Calculated results with some random noise added

Calculations on a nearest-neighbor pair of a H interstitial and Hf substituting for Al in 2H-AlN with approximate HSE06 yield a thermodynamic 0/-1 level above the valence band of 5.57 eV.
With approximate HSE06, we obtain for one N atom in place of a host O atom and Ca occupying one Zr site side by side in monoclinic ZrO2 (remark: the host may rearrange around Ca_Zr–N_O(0)) an energy of the +1/0 transition above the valence band top of 1.93 eV.
Calculations on the 1NN complex of one B atom in place of a host Si atom with a vacancy left by a missing Si atom in 4H-SiC (P63mc) with approximate HSE06 (remark: B_Si–v_Si can rearrange into a lower defect) yield a transition level for -1/-2 relative to the VBM of 2.28 eV.
Calculations on the H_i defect paired with C occupying one Al site at nearest-neighbour distance in sapphire (Al2O3) with approximate HSE06 (remark: C_Al–H_i(-2) has rearranged away from the named sites) yield a (0/-2) level measured from the valence band maximum of 5.09 eV.
With approximate HSE06, we obtain for strontium replacing a hafnium atom next to strontium on the hafnium site in HfZrO4 (Pc) (an ordered alloy) (remark: Sr_Hf–Sr_Hf(-4) can rearrange into a lower defect) a -2/-4 charge-state transition energy above the VBM of 2.35 eV.